Machine-learning estimates, not calculations

- hexagonal Al₅C₃N(0001) with a zinc-blende AlSb(111)B overlayer: surrogate r2SCAN+rVV10 work of separation 0.8 J/m2
- Fm-3m ZrC(100) on F-43m CuI(110): surrogate r2SCAN+rVV10 (remark: this method failed a lab check: work of separation) work of separation 0.97 J/m2
- cubic CsH(100) with a cubic KHgF₃(100) overlayer: surrogate r2SCAN+rVV10 work of separation 1.93 J/m2
- triclinic HfZrO₄(001) [baddeleyite (001)] with an orthorhombic Sb₂S₃(100) overlayer: surrogate r2SCAN+rVV10 work of separation 0.45 J/m2
- Fe(110) coating on N-terminated Ta₂N(112̄1) (ε-Fe2N structure): surrogate r2SCAN+rVV10 (remark: this method has passed no lab check, and failed one on pairs that react) work of separation 3.25 J/m2
- rutile RuO₂(101) with a fcc Pd(110) overlayer: surrogate r2SCAN+rVV10 work of separation 2.03 J/m2
- monoclinic ZrS₃(001) with a hexagonal WC(101̄0) overlayer: surrogate r2SCAN+rVV10 (remark: this method failed a lab check: work of separation) work of separation 0.41 J/m2
- wolframite NiWO₄(120) with a monoclinic ScAl₃N₄(010) [wurtzite (11-20)] overlayer: surrogate r2SCAN+rVV10 work of separation 2.21 J/m2
- orthorhombic SrCO₃(100) with a rhombohedral MgTiO₃(0001) overlayer: surrogate r2SCAN+rVV10 work of separation 1.23 J/m2
- rock-salt MgO(100) with a cubic CoCr₂O₄(100) overlayer: surrogate r2SCAN+rVV10 work of separation 1.32 J/m2
- orthorhombic BaSi₂O₅(100) with a hexagonal Zr₃Al₃C₅(0001) overlayer: surrogate r2SCAN+rVV10 (remark: this method failed a lab check: work of separation) work of separation 0.55 J/m2
- rhombohedral KNdS₂(0001) with a cubic YMg(110) overlayer: surrogate r2SCAN+rVV10 (remark: this method failed a lab check: work of separation) work of separation 0.31 J/m2
- Pm-3m YPt3(111) on Fm-3m Al(111): surrogate r2SCAN+rVV10 work of separation 3.53 J/m2
- La(111) coating on ZrSi(111) (FeB structure): surrogate r2SCAN+rVV10 (remark: this method has passed no lab check, and failed one on pairs that react) work of separation 2.35 J/m2
- tetragonal K₂HgO₂(110) with a TaN(112̄0) (P6̄m2) overlayer: surrogate r2SCAN+rVV10 (remark: this method failed a lab check: work of separation) work of separation 3.62 J/m2
- hexagonal K₃P(101̄0) with a hexagonal YB₂(101̄0) overlayer: surrogate r2SCAN+rVV10 (remark: this method failed a lab check: work of separation) work of separation 0.96 J/m2